Learned estimates of DFT results

Calculations on Ge2GaSn (Fm-3m) with ML-r2SCAN meta-GGA yield a plasma frequency of 8.3 eV.

Calculations on AuPd5Zn6 (Cmmm, No. 65) with ML-r2SCAN meta-GGA yield a plasma frequency of 7.1 eV.

Calculations on Ti10Nb2V2Ga (C2/m) with ML-r2SCAN meta-GGA yield a plasma frequency of 1.9 eV.

With ML-r2SCAN meta-GGA, we obtain for La6Si4Ge2Rh3 (C2/c) a plasma frequency of 1.7 eV.